Calculated results with some random noise added

Within approximate HSE06, Fe on Ti's site next to a vacancy of O in tetragonal SrTiO3 [I4/mcm] (remark: sensitive to the host's soft mode; the perfect host can distort, which the reference lacks) is found to have a complex binding energy with E_F at mid-gap of -0.01 eV.

The Al-on-Hf substitution and the Mg-on-Hf substitution on neighbouring sites in Hf0.5Zr0.5O2 in hafnia's polar orthorhombic form, with Hf and Zr in alternate (001) planes was studied in approximate HSE06, where its binding energy evaluated at the conduction band's bottom equals -0.27 eV.

Within approximate HSE06, the Pt_Si-Sn_Si pair in silicon is found to have a binding energy (positive if they attract) (between neutral defects) of 0.21 eV.

A nearest-neighbor pair of the N vacancy and In on the Ga site in wurtzite GaN [P63mc] was studied in approximate HSE06, where its transition level above valence band (+3/+2) equals 0.16 eV.

Within approximate HSE06, a nearest-neighbor pair of a Ta atom occupying a Hf site and substitutional Al on the Hf sublattice in monoclinic HfO2 [P21/c] (remark: the host may rearrange around Al_Hf–Ta_Hf(+2); the host may rearrange around Al_Hf(+1)) is found to have a binding energy for Al_Hf(+1) + Ta_Hf(+1) → Al_Hf–Ta_Hf(+2) of 0.06 eV.

The interstitial La atom with charge +3 in ZnS [F-43m] (zinc-blende) was studied in approximate r2SCAN, where its energy barrier for diffusion (excluding formation) (in all three dimensions) equals 0.98 eV.

Be at a Si site in 3C-SiC was studied in approximate HSE06, where its distance of the 0/-1 level below the conduction band equals 2.27 eV.

Be on B's site next to Mg on B's site in cubic BN was studied in approximate HSE06, where its transition level above valence band (0/-1) equals 0.09 eV.

Within approximate HSE06, the O_F-F_i pair in CaF2 [Fm-3m] (remark: O_F–F_i(+2) has rearranged away from the named sites; the host may rearrange around O_F(+2)) is found to have a binding energy (positive if they attract) (O_F(+2) + F_i(0) → O_F–F_i(+2)) of 1.37 eV.

A H_i interstitial beside the oxygen vacancy in bixbyite Y2O3 was studied in approximate HSE06 (remark: the atom fills the vacancy), where its binding energy (positive if they attract) (Fermi level at mid-gap) equals 1.11 eV.

Within approximate HSE06, a complex of Cl replacing an O atom and a V_O vacancy in cuprite Cu2O is found to have a binding energy (positive if they attract) (Cl_O(+1) + v_O(0) → Cl_O–v_O(+1)) of 0.4 eV.

An extra O atom between lattice sites immediately neighbouring Ga occupying one Ge site in diamond-cubic Ge [Fd-3m] was studied in approximate HSE06, where its binding energy evaluated at the valence band's top equals -0.34 eV.

Within approximate r2SCAN, Ge substituting Ga and migrating via a Ga vacancy in charge state -2 in zinc-blende GaP is found to have a hopping barrier for long-range diffusion (in all three dimensions) of 2.54 eV.

Interstitial H in charge state +1 in zinc-blende BAs was studied in approximate r2SCAN, where its hopping barrier for long-range diffusion (in all three dimensions) equals 0.88 eV.

Within approximate HSE06, the nearest-neighbour configuration of a vacancy on the S sublattice and one Ti atom in place of a host Mo atom in molybdenite (MoS2) [P63/mmc] is found to have a complex binding energy, Ti_Mo(0) + v_S(0) → Ti_Mo–v_S(0) of 0.6 eV.

The F_O-Mo_In pair in bixbyite In2O3 was studied in approximate HSE06, where its energy released by the reaction F_O(+1) + Mo_In(+3) → F_O–Mo_In(+4) equals -1.76 eV.